Machine-learning estimates, not calculations

At the ML-r2SCAN+rVV10 level, Pm-3m Sr3SnO (110)/Fm-3m Th (100) shows a work per unit area to separate the interface into two free surfaces of 0.82 J/m². At the ML-r2SCAN+rVV10 level, I4/mmm Pa (101)/Fm-3m Cs2PbCl6 (100) (remark: this method failed a lab check: work of separation) shows a work per unit area to separate the interface into two free surfaces of 1.6 J/m². At the ML-r2SCAN+rVV10 level, P42/n Zr3Ge(100) on R-3m NaLuS2(10-14) (remark: this method failed a lab check: work of separation) shows a work per unit area to separate the interface into two free surfaces of 1.43 J/m². According to ML-r2SCAN+rVV10, P63/mcm Zr5Ge3 (0001)/P-3m1 SrZn2P2 (0001) (remark: this method failed a lab check: work of separation) has a work per unit area to separate the interface into two free surfaces of 2.18 J/m². At the ML-r2SCAN+rVV10 level, P-3m1 Ta2C(01-11) on Pm-3m YAg(100) shows a work per unit area to separate the interface into two free surfaces of 2.86 J/m². At the ML-r2SCAN+rVV10 level, Ccce AuSn4 (001)/F-43m NiMnSb (110) shows a work per unit area to separate the interface into two free surfaces of 1.5 J/m². According to ML-r2SCAN+rVV10, Fd-3m Si (100)/Pnma MoO3 (100) has a work per unit area to separate the interface into two free surfaces of 3.5 J/m². At the ML-r2SCAN+rVV10 level, Fm-3m Pt (111)/P6222 NbSi2 (10-10) shows a work per unit area to separate the interface into two free surfaces of 4.9 J/m². At the ML-r2SCAN+rVV10 level, I41/a SrWO4(001) on F-43m GaP(100) shows a work per unit area to separate the interface into two free surfaces of 0.82 J/m². At the ML-r2SCAN+rVV10 level, Pa-3 PdAs2 (110)/Pm-3m ZrRh3 (100) shows a work per unit area to separate the interface into two free surfaces of 3.47 J/m². According to ML-r2SCAN+rVV10, Fm-3m TbTe (100)/Fm-3m Pd (111) has a work per unit area to separate the interface into two free surfaces of 2.78 J/m². According to ML-r2SCAN+rVV10, P4/nmm SmSF (001)/P42/ncm AuI (001) has a work per unit area to separate the interface into two free surfaces of 0.22 J/m².